Estimated by a model fitted to DFT

{"formula": "4H-SiC", "case": "Te on C's site next to Ti on Si's site", "xc": "ML-estimated HSE06", "remark": "shallow levels aren't counted", "+1/0 ionization level above the VBM [eV]": 2.51}
{"formula": "monoclinic HfO2", "case": "Be_Hf substitutional defect paired with substitutional Ta on the Hf site at nearest-neighbour distance", "xc": "ML-estimated HSE06", "binding energy (positive if they attract) (Be_Hf(+1) + Ta_Hf(+1) → Be_Hf–Ta_Hf(+2)) [eV]": 0.11}